At the ML-r2SCAN level, B1 Ca1 O4 Y1 (space group No. 82) shows an optical dielectric constant calculated with r2SCAN of 3.45.